1. GdB₆/In₂AsP(110): ML-r²SCAN interfacial energy γ 0.8 J/m2
2. Nb₃Sb/InGaP₂(001): ML-r²SCAN interfacial energy γ 0.2 J/m2
3. LaGa₂/Ge(001): ML-r²SCAN interfacial energy γ 0.2 J/m2
4. MgRh/3C-SiC(001): ML-r²SCAN interfacial energy γ 1.1 J/m2
5. ErSi/AlGaSb₂(001): ML-r²SCAN interfacial energy γ 0.3 J/m2
6. Ni₃Al/InGaP₂(001): ML-r²SCAN interfacial energy γ 0.5 J/m2
7. TiSb₂/Cd₂SeTe(001): ML-r²SCAN interfacial energy γ 0.6 J/m2
8. PtCoO2 on BAs(001): ML-r²SCAN interfacial energy γ -2.2 J/m2
9. NbRh/InP(001): ML-r²SCAN interfacial energy γ 0.0 J/m2
10. Cu₂Sb/Si(001), with segregated N: ML-r²SCAN interfacial energy γ 0.6 J/m2
11. Sc₃Si₅/H-terminated diamond(110): ML-r²SCAN interfacial energy γ 0.4 J/m2
12. MoAl₅/Cd₂SeTe(001): ML-r²SCAN interfacial energy γ 0.9 J/m2
13. Y₅Ge₃/ZnSe(110): ML-r²SCAN interfacial energy γ -1.5 J/m2
14. Sc5Sn3 on c-BN(001): ML-r²SCAN interfacial energy γ 2.3 J/m2
15. Hf₅Si₃/β-Ga₂O₃(100): ML-r²SCAN interfacial energy γ -2.2 J/m2
16. Cd/GaAs(001): ML-r²SCAN interfacial energy γ 0.6 J/m2